Estimates only: a machine-learned model predicted what each named method would give, and no value below is a calculation or measurement. Some random noise has been added.

In estimated HSE06, the defect-defect binding energy associated with the Sc-on-Zn substitution in the first coordination shell of one Sc atom in place of a host Zn atom in zinc-blende ZnTe (remark: all defects neutral) is 0.69 eV.
What does estimated HSE06 give for the neutral-state binding energy of the nearest-neighbour configuration of the Y_In substitutional defect and N at an interstitial site in In2O3? about 0.35 eV.
If you need the binding energy (separated minus paired, all defects neutral) for Y substituting for Ti directly beside the Mn_Ti substitutional defect in SrTiO3 (I4/mcm), estimated HSE06 gives 0.4 eV.
Property: neutral binding energy (referenced to the two isolated neutral defects, positive if pairing is favoured); system: interstitial Mn and the Zn interstitial side by side in WS2 (P63/mmc); estimated HSE06 value: 1.3 eV.
The short answer is that the estimated HSE06 defect binding energy (pair and separate parts all uncharged, positive means bound) for wurtzite GaN with the S_N substitutional defect sitting right next to a single Al atom replacing Ga is 1.1 eV.
Note that the estimated HSE06 binding energy (drop in energy from two distant neutral defects to one neutral pair) for one vanadium atom in place of a host Ga atom and one H atom in place of a host N atom on neighbouring sites in wurtzite GaN is 1.98 eV.
